Compound, Space group, Functional, Remark, Estimated energy band gap [eV]
SnSbS2I, P21/m, ML-hybrid DFT (HSE06), -, 1.50
neodymium iron zirconium oxide (NdFe2ZrO6), P1, ML-hybrid DFT (HSE06), 4f levels left out, 2.12
CdSc2O4, C2/c, ML-hybrid DFT (HSE06), -, 4.73
Gd6Sc12MnSb2Se4S2, P-1, ML-hybrid DFT (HSE06), -, 0.00
barium sodium plutonium sulfide (BaNa2PuS4), I222, ML-hybrid DFT (HSE06), -, 1.61
thallium beryllium chloride (TlBeCl3), C2/m, ML-HSE06+D3, -, 5.27
CaPuAg2Br4Cl4, P-1, ML-hybrid DFT (HSE06), -, 1.41
KCsGa2Cl8, R-3, ML-hybrid DFT (HSE06), -, 6.21
Mg12InAs3N6, Amm2, an ML model of an optimally tuned hybrid with spin-orbit coupling, -, 1.78
szmikite (MnSO4·H2O), -, ML-GW (G0W0 from r2SCAN), -, 6.85
Li2Te·2H2O, Cmmm, ML-hybrid DFT (HSE06), -, 3.59
InSbTe3, Pnma, ML-hybrid DFT (HSE06), -, 0.85
LiGa3SiSb2, P3m1, ML-DD-RSH-CAM with spin-orbit coupling, -, 0.44
gold indium telluride (AuIn2Te), R-3m, ML-hybrid DFT (HSE06), -, 0.00
MnFe2Sb2(SO4)6, R-3, ML-hybrid DFT (HSE06), -, 2.76
potassium holmium manganese oxide (KHoMnO4), Pbcm, ML-hybrid DFT (HSE06), 4f levels left out, 2.48
K2LiCuH4, Fddd, ML-hybrid DFT (HSE06), -, 3.25
Cd3Sb2O6, P-1, ML-hybrid DFT (HSE06), -, 3.01
Ca2Bi10O17, Cm, ML-hybrid DFT (HSE06), -, 2.85
ZrTaV4O12, P1, ML-hybrid DFT (HSE06), -, 2.06
Cs4SrTbVO7, Cm, ML-hybrid DFT (HSE06), 4f levels left out, 3.47
rubidium silver copper fluoride (RbAg2CuF8), P2/m, ML-hybrid DFT (HSE06), -, 1.04
NaLi2BS3, Pmmn, ML-hybrid DFT (HSE06), -, 3.85
Nd2O2Se, P-3m1, ML-hybrid DFT (HSE06), 4f levels left out, 3.12